These calculated values have been blurred a little, so none is exact

{"formula": "rocksalt MgO", "case": "B_Mg–F_O pair", "xc": "approximate HSE06 hybrid DFT", "remark": "B_Mg–F_O can rearrange into a lower defect", "association energy for neutral pair from neutral constituents (positive = bound) [eV]": 1.66}
{"formula": "SiC", "sg": "F-43m", "case": "H migration by the interstitial mechanism, 3C, charge -1", "xc": "approximate r2SCAN meta-GGA", "remark": "The final single points moved r2SCAN's barrier by -0.21 eV, so it depends on the k-points, or on which electronic state a run finds; At the lowest form or the saddle a carrier is only weakly bound, and spreads over much of the supercell", "ΔEm for 3D migration [eV]": 1.64}
{"formula": "HfO2", "sg": "Pca2_1, orthorhombic", "case": "C_O–C_O pair", "xc": "approximate HSE06 hybrid DFT", "remark": "a level of C_O–C_O may be missing", "(-/2-) CTL above the VBM [eV]": 3.92}
{"formula": "diamond cubic Si", "sg": "Fd-3m, cubic", "case": "Sn_Si–Si_i pair", "xc": "approximate HSE06 hybrid DFT", "association energy for Sn_Si^0 + Si_i^2+ ⇌ (Sn_Si–Si_i)^2+ (positive = bound) [eV]": 0.07}
{"formula": "GaSb", "sg": "F-43m", "case": "Ar migration by the interstitial mechanism, zinc-blende, charge 0", "xc": "approximate HSE06 hybrid DFT", "ΔEm for 3D migration [eV]": 1.12}
{"formula": "zincblende ZnTe", "case": "vacancy-mediated As diffusion on the Te sublattice, charge state +1", "xc": "approximate HSE06 hybrid DFT", "ΔEm for 3D migration [eV]": 2.29}
{"formula": "β-Si3N4", "sg": "P63/m", "case": "C on N's site next to Si on N's site", "xc": "approximate HSE06 hybrid DFT", "remark": "the host may rearrange around C_N–Si_N(+4); C_N–Si_N(+4) may not be converged", "association energy for p-type limit, EF = Ev (positive = bound) [eV]": 0.9}
{"formula": "sinoite (Si2N2O)", "case": "Al_Si–C_N pair", "xc": "approximate HSE06 hybrid DFT", "remark": "the host may rearrange around Al_Si–C_N(+2)", "(2+/0) CTL above the VBM [eV]": 1.22}
{"formula": "α-Al2O3", "sg": "R-3c, rhombohedral", "case": "F_O–H_i pair", "xc": "approximate HSE06 hybrid DFT", "(2+/0) CTL above the VBM [eV]": 5.04}
{"formula": "cubic diamond (C)", "case": "S_C–H_i pair", "xc": "approximate HSE06 hybrid DFT", "(+/0) CTL above the VBM [eV]": 4.04}
{"formula": "BAs", "sg": "F-43m", "case": "O migration by the interstitial mechanism, zinc-blende, charge 0", "xc": "approximate r2SCAN meta-GGA", "ΔEm for 3D migration [eV]": 2.43}
{"formula": "alpha-quartz SiO2", "case": "Ge_Si–Sn_Si pair", "xc": "approximate HSE06 hybrid DFT", "association energy for EF = Ev + Eg/2 (positive = bound) [eV]": 0.21}
{"formula": "w-AlN", "case": "Hf_Al–Zn_Al pair", "xc": "approximate HSE06 hybrid DFT", "association energy for Hf_Al^0 + Zn_Al^- ⇌ (Hf_Al–Zn_Al)^- (positive = bound) [eV]": -0.02}
{"formula": "HfSiO4", "sg": "I41/amd", "case": "Al on Si's site next to Si on Hf's site", "xc": "approximate HSE06 hybrid DFT", "remark": "Al_Si–Si_Hf can rearrange into a lower defect", "association energy for Al_Si^- + Si_Hf^- ⇌ (Al_Si–Si_Hf)^2- (positive = bound) [eV]": 0.04}
{"formula": "ZrSiO4", "sg": "I41/amd", "case": "Sb migration by the interstitial mechanism, zircon-type, charge +3", "xc": "approximate HSE06 hybrid DFT", "migration barrier Em in the [0 0 1] direction [eV]": 1.96}
{"formula": "rutile GeO2", "sg": "P42/mnm", "case": "N on O's site next to N on O's site", "xc": "approximate HSE06 hybrid DFT", "association energy for N_O^0 + N_O^0 ⇌ (N_O–N_O)^0 (positive = bound) [eV]": 0.29}